Surrogate-model predictions

P21/c SrBiO3(10-1) on R-3m CuGaO2(01-12) by ML-estimated r2SCAN+rVV10 → work of separation W_sep 1.51 J/m^2
cubic Ni3Si(110) deposited on cubic ErAuSn(110) by ML-estimated r2SCAN+rVV10 (remark: this method failed a lab check: work of separation) → work of separation W_sep 3.58 J/m^2
cubic LaPb3(110) deposited on orthorhombic Nb3B4(001) by ML-estimated r2SCAN+rVV10 → work of separation W_sep 2.53 J/m^2
tetragonal ThCl4(100) deposited on hexagonal CaP(10-10) by ML-estimated r2SCAN+rVV10 → work of separation W_sep 0.65 J/m^2
cubic TiIr3(100) deposited on hexagonal PtSn(10-11) by ML-estimated r2SCAN+rVV10 → work of separation W_sep 3.67 J/m^2
orthorhombic NiSb2(101) deposited on orthorhombic Y4C5(010) by ML-estimated r2SCAN+rVV10 → work of separation W_sep 1.87 J/m^2
orthorhombic ScGe(001) deposited on orthorhombic Ta3S2(010) by ML-estimated r2SCAN+rVV10 → work of separation W_sep 0.98 J/m^2
I4/mcm Zr2Ni(211) on Im-3m Fe(111) by ML-estimated r2SCAN+rVV10 → work of separation W_sep 4.7 J/m^2
rhombohedral NiBr2(0001) deposited on hexagonal GaN(0001)B by ML-estimated r2SCAN+rVV10 → work of separation W_sep 0.52 J/m^2
P21/c As2S3(010) on Fm-3m RbI(110) by ML-estimated r2SCAN+rVV10 → work of separation W_sep 0.23 J/m^2
hexagonal Hf(0001) deposited on monoclinic SrGa4O7(100) by ML-estimated r2SCAN+rVV10 (remark: this method failed a lab check: work of separation) → work of separation W_sep 3.51 J/m^2
rhombohedral Al4C3(0001) deposited on trigonal Pd3P2S8(0001) by ML-estimated r2SCAN+rVV10 → work of separation W_sep 0.27 J/m^2
P63/mmc NiAs(10-10) on Fd-3m LuRh2(111) by ML-estimated r2SCAN+rVV10 → work of separation W_sep 2.93 J/m^2
Sr(111) on Sn-ended Ti2SnC(0001) (211 MAX structure) by ML-estimated r2SCAN+rVV10 (remark: this method has passed no lab check, and failed one on pairs that react) → work of separation W_sep 1.96 J/m^2
cubic Al(110) deposited on rhombohedral RbTmS2(10-14) by ML-estimated r2SCAN+rVV10 (remark: this method failed a lab check: work of separation) → work of separation W_sep 0.79 J/m^2
orthorhombic Nb2B3(010) deposited on monoclinic TaS3(10-1) by ML-estimated r2SCAN+rVV10 → work of separation W_sep 2.55 J/m^2
cubic TbMg(110) deposited on cubic GaP(100) by ML-estimated r2SCAN+rVV10 (remark: this method failed a lab check: work of separation) → work of separation W_sep 2.41 J/m^2
monoclinic Ni3Sn4(100) deposited on hexagonal TiB2(10-11) by ML-estimated r2SCAN+rVV10 → work of separation W_sep 3.24 J/m^2
cubic PrCd(111) deposited on cubic Pd3Sn(100) by ML-estimated r2SCAN+rVV10 → work of separation W_sep 3.32 J/m^2
tetragonal TaAs(001) deposited on orthorhombic PtSi(100) by ML-estimated r2SCAN+rVV10 → work of separation W_sep 2.64 J/m^2
cubic TiC(100) deposited on tetragonal TiSb2(101) by ML-estimated r2SCAN+rVV10 → work of separation W_sep 1.56 J/m^2
orthorhombic Ca2Ge(001) deposited on cubic LaN(100) by ML-estimated r2SCAN+rVV10 → work of separation W_sep 0.84 J/m^2
cubic HfMo2(111) deposited on trigonal Ti6O(0001) by ML-estimated r2SCAN+rVV10 → work of separation W_sep 5.89 J/m^2
Fm-3m NaH(100) on C2/c LaNbO4(110) by ML-estimated r2SCAN+rVV10 → work of separation W_sep 0.72 J/m^2